Neural-network predictions for materials that may not exist

compound, symmetry, system, functional, remark, result
(30-1) monoclinic Cd2Zn2OSe3 surface, No. 5, -, ML-r²SCAN+rVV10, -, VBM depth below vacuum 5.99 eV
2L-SrBr2, -, -, ML-r²SCAN+rVV10, this method failed a lab check, work of adhesion 0.219 J m-2
LuInO3, Pnma, "In on Lu's site, in the growth that favours it most", ML-r²SCAN with HSE06 band edges, further charges may be stable, formation energy with the Fermi level at midgap 0.39 eV
cubic ZrAuAl, No. 216, temperature: 300, ML-r2SCAN, -, "directionally averaged lattice thermal conductivity κl at 300 K for a monoisotopic composition (Peierls–Boltzmann equation, r2SCAN) 23.1 W m-1 K-1"
2L-NiS2, -, -, ML-r²SCAN+rVV10, this method failed a lab check, work of adhesion 0.448 J m-2
hexagonal Ag2Th3S7, No. 173, "neutral S vacancy (V_S), S-rich conditions", ML-r2SCAN, -, formation energy E_f 2.76 eV
amorphous Y0.7Ta0.3O1.8 on InAs, -, -, ML-r²SCAN with hybrid band edges, a learned potential made the glass; this method failed a lab check, conduction-edge offset (Y0.7Ta0.3O1.8 minus InAs) 3.23 eV
tetragonal Rh2Ag3, No. 83, -, ML-r2SCAN, -, G-modulus 51 GPa
amorphous SiO2/HfO2 stack with an oxide layer whose cations are 75% gallium and 25% lithium, -, -, ML-r2SCAN, a learned potential made the glass; this method failed a lab check; the HfO2 is largely crystalline, shift in threshold voltage -0.296 V
2L-RbHg5Cl11, -, -, ML-r²SCAN+rVV10, this method failed a lab check, work of adhesion 0.374 J m-2
triclinic Ga27As26N, No. 1, O-for-N substitution (O_N), ML-DD-RSH-CAM, further charges may be stable, (+/0) level relative to the valence band maximum 0.96 eV
NdMg2(100) (Fd-3m) contact to KI(100) (Fm-3m), -, -, ML-r²SCAN+rVV10 with HSE06 band edges, this method failed a lab check; 4f levels left out, φBn 0.94 eV
cubic La32AsN31, No. 221, -, ML-r2SCAN, -, CBM effective mass 0.33 m_e
rhombohedral PtVRe2, No. 167, -, ML-PBEsol, -, room-temperature resistivity 32.3 uOhm cm
(11-1) monoclinic Zn2AuF5 surface, No. 15, -, ML-r2SCAN, -, E_surf 0.42 J m-2
La2Cr3O12, C2/c, -, ML-r2SCAN, -, bulk modulus K 54 GPa
hexagonal Sc3In3Ir2, No. 176, -, ML-r2SCAN, without LO-TO splitting, top zone-centre optical mode 248 cm⁻¹
trigonal SrW6O17, No. 164, -, ML-r²SCAN+U, -, bulk modulus K 137 GPa
single-layer GaTe contacted by ZrSiS, -, -, ML-r²SCAN+rVV10 with HSE06 band edges, this method failed a lab check, φBn 1.21 eV
Fe69Zr17B14 glass (at.%), -, -, ML-r2SCAN, a learned potential made the glass; the modulus is about 15% above a fully relaxed glass's, modulus of elasticity in tension 134 GPa
Cu3Al–a-ZrO2 interface, -, -, ML-r2SCAN, a learned potential made the glass, W_sep (unrelaxed) 1.54 J m-2
Fe65Ta7B28 glass (at.%), -, -, ML-r2SCAN, a learned potential made the glass, ΔEf -0.02 eV per atom
Sc4Ga7Ge6, Im-3m, -, ML-r2SCAN, -, room-temperature resistivity 53 uOhm cm
Ru3Y on amorphous SiO2, -, -, ML-r2SCAN, a learned potential made the glass, W_sep (unrelaxed) 1.87 J m-2
single-layer InSe contacted by Fe(100), -, -, ML-r²SCAN+rVV10 with HSE06 band edges, this method failed a lab check, φBn 0.86 eV
tetragonal Be8GaSn7Sb16, No. 82, -, ML-r²SCANh, -, formation energy from the elements -0.07 eV per atom
(112) orthorhombic Sc7In3 surface, No. 71, -, ML-r²SCAN+rVV10, -, WF 3.81 eV
amorphous As51Si49, -, -, ML-HSE06, a learned potential made the glass, predicted bandgap without tail states 1.98 eV
monoclinic KCaBeBr5, No. 15, -, ML-r²SCAN+rVV10, -, effective mass of a hole (m*h) 3.6 m_e
Ge53Si3Sb17S27 glass (at.%), -, -, an ML model of a learned potential, -, density ρ 4.41 g/cm³
Si0.85Ta0.15O1.06N0.68 glass, -, -, an ML model of a learned potential, -, density ρ 3.54 g/cm³
rhombohedral InBe3, No. 166, -, ML-r2SCAN, -, formation energy from the elements 0.19 eV per atom